Estimated by a model fitted to DFT

* cubic FeNi₃(110)/trigonal lanthanum oxide (0001) junction: estimated r²SCAN+rVV10 (remark: this method failed a lab check: work of separation) work of separation W_sep 1.92 J/m²
* bcc molybdenum(110)/tetragonal silver pertechnetate (101) junction: estimated r²SCAN+rVV10 (remark: this method failed a lab check: work of separation) work of separation W_sep 2.75 J/m²
* orthorhombic Na₂PtO₂(001)/cubic YNiBi(100) junction: estimated r²SCAN+rVV10 work of separation W_sep 1.17 J/m²
* I4/mmm In(110) on Cmcm CsCuO(100): estimated r²SCAN+rVV10 (remark: this method failed a lab check: work of separation) work of separation W_sep 0.65 J/m²
* cubic lithium sulfide (111)/orthorhombic Ba₂ZnBi₂(110) junction: estimated r²SCAN+rVV10 work of separation W_sep 0.45 J/m²
* iridium(001) on an aluminum fluoride (101̄0) (rhombohedral trifluoride structure) substrate: estimated r²SCAN+rVV10 (remark: this method failed a lab check: a work of adhesion's change between two substrates) work of separation W_sep 0.28 J/m²
* orthorhombic IrGe(001)/orthorhombic platinum digermanide (110) junction: estimated r²SCAN+rVV10 work of separation W_sep 2.24 J/m²
* trigonal Sb₂Te(0001)/palmierite-type barium orthovanadate (0001) junction: estimated r²SCAN+rVV10 (remark: this method failed a lab check: work of separation) work of separation W_sep 0.23 J/m²
* Ia-3 Dy2O3(110) on P-4m2 Si3Ge(112) [diamond structure (110)]: estimated r²SCAN+rVV10 work of separation W_sep 2.04 J/m²
* tetragonal pentamolybdenum trisilicide (101)/tetragonal titanium hydride (101) junction: estimated r²SCAN+rVV10 work of separation W_sep 2.92 J/m²
* tetragonal Na₂HgO₂(110)/orthorhombic germanium monosulfide (100) junction: estimated r²SCAN+rVV10 work of separation W_sep 0.45 J/m²
* tetragonal Zr₃Ge(100)/tetragonal yttrium disilicide (001) junction: estimated r²SCAN+rVV10 work of separation W_sep 3.28 J/m²
* P42/mnm IrO2(110) on Fm-3m NdTe(100): estimated r²SCAN+rVV10 work of separation W_sep 3.01 J/m²
* cubic silicon(110)/orthorhombic thorium diselenide (100) junction: estimated r²SCAN+rVV10 work of separation W_sep 1.06 J/m²
* chalcopyrite CaGeN₂(100)/tetragonal barium tungstate (101) junction: estimated r²SCAN+rVV10 work of separation W_sep 0.94 J/m²
* Fm-3m YP(100) on Cmcm ScGe2(010): estimated r²SCAN+rVV10 work of separation W_sep 1.23 J/m²
* orthorhombic Ca₃GeO(110)/cubic silicon(111) junction: estimated r²SCAN+rVV10 work of separation W_sep 2.13 J/m²
* hexagonal LiPd(101̄0)/rhombohedral NaRhO₂(101̄4) junction: estimated r²SCAN+rVV10 (remark: this method failed a lab check: work of separation) work of separation W_sep 1.74 J/m²
* Au(111) on B-ended ScB2(0001) (aluminium diboride structure): estimated r²SCAN+rVV10 (remark: this method has passed no lab check, and failed one on pairs that react) work of separation W_sep 2.66 J/m²
* P21/m ZrTe3(10-1) on I-42d CaGeN2(110): estimated r²SCAN+rVV10 (remark: this method failed a lab check: work of separation) work of separation W_sep 0.94 J/m²
* zirconium(0001) on a B-terminated yttrium diboride (0001) (aluminium diboride structure) substrate: estimated r²SCAN+rVV10 (remark: this method has passed no lab check, and failed one on pairs that react) work of separation W_sep 7.59 J/m²
* monoclinic zirconium triselenide (001)/orthorhombic antimony trisulfide (100) junction: estimated r²SCAN+rVV10 work of separation W_sep 0.24 J/m²
* rhombohedral bismuth(0001)/rhombohedral sodium lutetium sulfide (101̄4) junction: estimated r²SCAN+rVV10 (remark: this method failed a lab check: work of separation) work of separation W_sep 0.38 J/m²
* orthorhombic PbBi₂S₄(001)/tetragonal barium titanate (110) junction: estimated r²SCAN+rVV10 work of separation W_sep 0.79 J/m²